All results below come from a machine-learned surrogate that estimates what the named method would give; none is a calculation or measurement. Some random noise has been added.

Next is one Zn atom in an interstitial position attached to a complex of one vacancy and three Si on adjoining lattice sites in germanium, where ML-predicted HSE06 puts the incremental binding energy (separate cluster and interstitial minus the combined complex, all neutral) at about 5.05 eV.
The attachment energy (one extra neutral interstitial joining a neutral cluster, positive if bound) that ML-predicted HSE06 assigns to the Ru interstitial attached to the dopant-decorated vacancy In2V in Ge is 2.3 eV.
Method: ML-predicted HSE06; property: neutral binding energy (referenced to the two isolated neutral defects, positive if pairing is favoured); structure: the 1NN complex of Ti occupying one Ge site with Cu substituting for Ge in Ge (Fd-3m); value: 1.0 eV.
In this work, the binding energy (energy released when two neutral defects form a neutral pair) for the W_Ge substitutional defect in the first coordination shell of S at a site normally held by Si in SiGe (F-43m) at the ML-predicted HSE06 level is about 2.08 eV.
The value we adopt for the ML-predicted HSE06 full dissociation energy (cost of separating the cluster into a vacancy and individual dopants, all neutral) of a vacancy whose nearest neighbours include two S and one Mg in Si (Fd-3m) is about 8.28 eV.
ML-predicted HSE06 puts the neutral-state binding energy for an extra Mn atom between lattice sites and the V_Si defect on neighbouring sites in SiGe at 2.99 eV.
The pair stabilization energy (energy saved by combining two neutral defects into a neutral complex) that ML-predicted HSE06 assigns to SiGe, ordered as zinc blende (the real alloy is random) with an extra Co atom between lattice sites sitting right next to a single H atom replacing Si is about 2.0 eV.
Note that the ML-predicted HSE06 neutral binding energy (referenced to the two isolated neutral defects, positive if pairing is favoured) for the Cd-on-Ge substitution in the first coordination shell of one Ru atom in place of a host Ge atom in SiGe (F-43m) is 0.6 eV.
The predicted pair binding energy (energy of the isolated neutral defects minus that of the neutral pair) for substitutional Bi next to Au on a host lattice site in germanium, using ML-predicted HSE06, is about 1.1 eV.
With exchange and correlation described by ML-predicted HSE06, the pairing energy (isolated neutral defects minus neutral pair, positive if bound) for silicon containing Ag on a host lattice site and the Li_i defect as nearest neighbours is 1.3 eV.
